Cs2SnBr4Cl2 in C2/m, #12 | ML-r2SCAN+rVV10 | hole mass: 1.64 m_e
YAlZn2Ag2F12 in P42nm | ML-r²SCAN | hole mass: 10.8 m_e
RaZnO2 in P3_121, #152 | ML-r²SCAN | hole mass: 3.8 m_e
orthorhombic bismuth metasilicate in Cmc2_1, #36 | an ML model of a calculation of effective masses (r2SCAN on HSE06's structure, without spin-orbit coupling) | mean hole mass: 1.82 mₑ
KSrBrCl2 in P4/mbm, #127 | ML-r2SCAN+rVV10 | hole mass: 3.3 m_e
Si16F12ClNOS in P-1 | ML-r2SCAN+rVV10 | hole mass: 1.37 m_e
CoSbS3 in Pnma, #62 | ML-HSE06 with spin-orbit coupling where it matters, averaged at 300 K, over all directions | mean hole mass in HSE06: 0.72 mₑ
Ca3Zr2Cd3S10 in P-1, #2 | ML-r²SCAN | hole mass: 1.14 m_e
NaHg2GaTe4 in I-42m | ML-r2SCAN+rVV10 | hole mass: 0.58 m_e
K2Zn4Ag12Ge7H2S25 in P2_1/m, #11 | ML-r²SCAN | hole mass: 1.94 m_e
Be2Al3BO8 in P2_1/m, #11 | ML-r²SCAN | hole mass: 3.19 m_e
ZnCoO2 in Pna21 | ML-r²SCAN | hole mass: 4.2 m_e
Cs2Y2ThSe6 in C2/m, #12 | ML-r2SCAN+rVV10 | hole mass: 1.15 m_e
CdGaAsS in Pmn2_1, #31 | ML-r²SCAN | hole mass: 0.42 m_e
MgBe4O2Te3 in P3m1, #156 | ML-HSE06 with spin-orbit coupling where it matters, averaged at 300 K, over all directions | mean hole mass in HSE06: 0.44 mₑ
C18H34MgN4O14 in P-1 | ML-r2SCAN+rVV10 | hole mass: 13.7 m_e
MgSnBr2F4 in C2/m | ML-r2SCAN+rVV10 | hole mass: 2.23 m_e
ordered InTe0.5S0.5 in P-6m2, #187 | ML-r2SCAN+rVV10 | hole mass: 0.313 m_e
YZn15V16O48 in P1, #1 | ML-r²SCAN | hole mass: 10.9 m_e
sodium trithiophosphate in R3m, #160 | ML-r²SCAN | hole mass: 2.16 m_e
K2TiO2(NH2)2 in P21/c | ML-r²SCAN | hole mass: 9.1 m_e
CaPt2S3 in P41212 | ML-r²SCAN | hole mass: 1.47 m_e
TiIF in Pmn2_1, #31 | ML-r2SCAN+U+rVV10 | hole mass: 8.1 m_e
KMnMo2O8 in P-3m1, #164 | ML-r2SCAN+U | hole mass: 6.0 m_e
ThOsH6 in R-3m, #166 | ML-r²SCAN | hole mass: 2.04 m_e
Cs4Tl2H3F9 in P2_1/c, #14 | ML-r²SCAN | hole mass: 4.3 m_e
Ca4Mg4As4Br3Cl in P3m1 | ML-r2SCAN+rVV10 | hole mass: 1.09 m_e
B16H28N2O4 in P-1, #2 | ML-r2SCAN+rVV10 | hole mass: 12.8 m_e
Ca2SiSnF12 in P4332 | ML-r2SCAN+rVV10, averaged at 300 K | mean hole mass: 28.8 mₑ
SrCaCr4O14 in P-1 | ML-r²SCAN | hole mass: 14.2 m_e
NaAgRhClF8 in P21/c | ML-r²SCAN | hole mass: 11.6 m_e
BeMnS2 in R3m, #160 | ML-r²SCAN | hole mass: 1.31 m_e